Estimates for ideal, clean interfaces

Within surrogate r2SCAN+rVV10, a film of cubic AcH2 (111) on hexagonal AuSn (10-11) is found to have a work of separation of 1.67 J/m².